1. Ba0.5Sr0.5ZrO3–PbSnO3 heterointerface (substrate: PbHfO3(001)): an ML model of a dielectric-dependent hybrid with spin–orbit coupling (remark: this method failed a lab check) conduction band offset (PbSnO3 relative to Ba0.5Sr0.5ZrO3) -1.66 eV
2. CdS0.1875Se0.8125–Hg0.5625Zn0.4375S0.6875Se0.3125 heterointerface (substrate: InAs(001)): ML-HSE06 with spin–orbit coupling (remark: this method failed a lab check) conduction band offset (Hg0.5625Zn0.4375S0.6875Se0.3125 relative to CdS0.1875Se0.8125) -0.44 eV
3. monoclinic Cs2Cu2Ge2MoS8 in P21/c, No. 14: ML-r²SCAN+rVV10 ΔHf -0.77 eV atom⁻¹
4. β-Al0.5In0.25Ga1.25O3–β-Al0.75In0.25GaO3 heterointerface (substrate: β-Al0.75In0.5Ga0.75O3(010)): an ML model of a dielectric-dependent hybrid with spin–orbit coupling (remark: this method failed a lab check) conduction band offset (β-Al0.75In0.25GaO3 relative to β-Al0.5In0.25Ga1.25O3) 0.28 eV
5. a-SiO2/(Ti,Al)Ox/a-HfO2 (Ti:Al = 75:25 in the interlayer): ML-r2SCAN (remark: a learned potential made the glass; this method failed a lab check; the HfO2 is largely crystalline) threshold voltage shift ΔVth 0.006 V
6. Ge2WO6 in Cc: ML-r2SCAN effective mass (holes) 4.3 m_e
7. ThP(100) covered by Ca2Si(100): ML-r²SCAN+rVV10 (remark: this method failed a lab check) work of separation per unit area 1.05 J/m2
8. tetragonal CuRu (110) in P4/nmm, No. 129: ML-r2SCAN γ_surf 2.09 J/m2
9. orthorhombic Ca5Ga2As6 in Pbam, No. 55, Sn_As, in the growth limit that most favours this defect: ML-r²SCAN with HSE06 band edges (remark: further charges may be stable) E_form (EF at midgap) 0.96 eV
10. Sc6Nb2C7H in Fm-3m: ML-r2SCAN predicted energy band gap 0.00 eV
11. hexagonal LiIr2 (0001) in P63/mmc, No. 194: ML-r²SCAN+rVV10 workfunction 3.34 eV
12. 1L WSSe (S side down) on a Ca2N electrode: ML-r²SCAN+rVV10 with HSE06 band edges (remark: this method failed a lab check) electron injection barrier 0.49 eV